Estimated by a model fitted to DFT

Q: What does ML-estimated hybrid DFT (HSE06) give for a vacancy of Si next to interstitial K in diamond cubic Si (Fd-3m) (remark: shallow levels aren't counted)?
A: The acceptor ionization energy (0/1-) is 0.69 eV.

Task: estimate the ML-hybrid DFT (HSE06) result for a calcium-for-lanthanum substitution paired with a calcium-for-lanthanum substitution in hexagonal La$_{2}$O$_{3}$ (P$\bar{3}$m1, #164) (remark: shallow levels aren't counted).
Answer: (0/2-) thermodynamic transition level above the valence band edge 0.97 eV

Task: estimate the ML-hybrid DFT (HSE06) result for a germanium-for-tin substitution paired with a phosphorus-for-tin substitution in rutile SnO$_{2}$ (P4$_{2}$/mnm, #136) (remark: shallow levels aren't counted).
Answer: (2+/1+) thermodynamic transition level above the valence band edge 0.34 eV

Task: estimate the ML-hybrid DFT (HSE06) result for substitutional bismuth paired with a lattice vacancy in diamond-cubic Ge (Fd$\bar{3}$m, #227) (remark: shallow levels aren't counted).
Answer: (2-/3-) thermodynamic transition level above the valence band edge 0.6 eV

Task: estimate the estimated hybrid DFT (HSE06) result for a nitrogen-for-oxygen substitution paired with a vacant beryllium site in wurtzite BeO (remark: shallow levels aren't counted).
Answer: (3+/2+) thermodynamic transition level above the valence band edge 0.79 eV

Q: What does ML-predicted hybrid DFT (HSE06) give for interstitial C next to interstitial Li in beta-Ga2O3 (C2/m) (remark: shallow levels aren't counted)?
A: The (3+/2+) thermodynamic transition level above the valence band edge is 2.04 eV.

Q: What does surrogate hybrid DFT (HSE06) give for interstitial F next to interstitial N in rutile GeO2 (P42/mnm) (remark: shallow levels aren't counted)?
A: The acceptor ionization energy (0/1-) is 2.68 eV.

Task: estimate the ML-hybrid DFT (HSE06) result for a cadmium-for-hafnium substitution paired with a cadmium-for-hafnium substitution in monoclinic HfO$_{2}$ (P2$_{1}$/c, #14) (remark: shallow levels aren't counted).
Answer: (2-/4-) thermodynamic transition level above the valence band edge 1.92 eV

Task: estimate the estimated hybrid DFT (HSE06) result for a manganese-for-zirconium substitution paired with a silicon-for-hafnium substitution in ordered Hf$_{0.5}$Zr$_{0.5}$O$_{2}$ (Pc, #7) (ordered arrangement of the alloy atoms) (remark: shallow levels aren't counted).
Answer: (1+/0) thermodynamic transition level above the valence band edge 1.25 eV

Task: estimate the ML-estimated hybrid DFT (HSE06) result for substitutional germanium paired with substitutional zinc in cubic diamond (C) (remark: shallow levels aren't counted).
Answer: (1+/0) thermodynamic transition level above the valence band edge 0.29 eV

Q: What does ML-hybrid DFT (HSE06) give for Mg on Zr's site next to Y on Zr's site in monoclinic ZrO2 (P21/c) (remark: shallow levels aren't counted)?
A: The (1-/3-) thermodynamic transition level above the valence band edge is 1.7 eV.

Task: estimate the ML-hybrid DFT (HSE06) result for a silicon-for-aluminum substitution paired with a tungsten-for-aluminum substitution in w-AlN (remark: shallow levels aren't counted).
Answer: (1-/2-) thermodynamic transition level above the valence band edge 5.5 eV

Q: What does surrogate hybrid DFT (HSE06) give for an arsenic-for-copper substitution paired with a nitrogen-for-oxygen substitution in Cu2 O1 (Pn$\bar{3}$m, #224) (remark: shallow levels aren't counted)?
A: The acceptor ionization energy (0/1-) is 1.92 eV.

Task: estimate the surrogate hybrid DFT (HSE06) result for a fluorine-for-arsenic substitution paired with interstitial sodium in cubic GaAs (remark: shallow levels aren't counted).
Answer: (3+/1+) thermodynamic transition level above the valence band edge 0.28 eV

Task: estimate the ML-hybrid DFT (HSE06) result for an indium-for-gallium substitution paired with interstitial nickel in 3C-GaP (remark: shallow levels aren't counted).
Answer: (1+/0) thermodynamic transition level above the valence band edge 0.54 eV

Q: What does ML-hybrid DFT (HSE06) give for Cl on Si's site next to a vacancy of Si in 3C-SiC (F-43m) (remark: shallow levels aren't counted)?
A: The (1+/0) thermodynamic transition level above the valence band edge is 1.37 eV.